Surrogate-model predictions

formula & space group & case & theory & result \\
\hline
hexagonal GeO₂ & - & Na on the Ge site complexed with Ta on the Ge site (NaGe–TaGe) & ML-estimated hybrid DFT (HSE06) & association energy (Na_Ge⁺ + Ta_Ge⁺ -> (Na_Ge–Ta_Ge)²⁺, energy cost of separating the pair) 0.33 eV \\
β-Ga₂O₃ & #12 & Se on the O site complexed with interstitial O (Se_O–Oᵢ) & ML-predicted hybrid DFT (HSE06) & association energy (Se_O⁰ + Oᵢ²⁻ -> (Se_O–Oᵢ)²⁻, energy cost of separating the pair) 0.43 eV \\
cubic CaF₂ & - & Ga on the Ca site complexed with S on the F site (GaCa–SF) & surrogate hybrid DFT (HSE06) & association energy (Ga_Ca⁺ + S_F⁰ -> (Ga_Ca–S_F)⁺, energy cost of separating the pair) 1.42 eV \\
ZB InP & - & As on the In site complexed with Sn on the In site (AsIn–SnIn) & ML-estimated hybrid DFT (HSE06) & association energy (Fermi energy at the conduction band edge, energy cost of separating the pair) 0.14 eV \\
sphalerite-type CdTe & - & Na on the Cd site complexed with Si on the Cd site (NaCd–SiCd) & ML-hybrid DFT (HSE06) & association energy (Na_Cd⁻ + Si_Cd²⁺ -> (Na_Cd–Si_Cd)⁺, energy cost of separating the pair) 0.69 eV \\
HfZrO4 & Pc & Si on Zr's site next to Ta on Hf's site, an ordered alloy & ML-hybrid DFT (HSE06) & association energy (Si_Zr²⁻ + Ta_Hf⁻ -> (Si_Zr–Ta_Hf)³⁻, energy cost of separating the pair) 0.06 eV \\
quartz (O₂Si) & #154 & C on the Si site complexed with Zn on the Si site (CSi–ZnSi) & estimated hybrid DFT (HSE06) & association energy (C_Si⁰ + Zn_Si⁻ -> (C_Si–Zn_Si)⁻, energy cost of separating the pair) 1.12 eV \\
zinc-blende AsGa & - & Fe on the Ga site complexed with Sn on the Ga site (FeGa–SnGa) & ML-estimated hybrid DFT (HSE06) & association energy (neutral defects, energy cost of separating the pair) 1.18 eV \\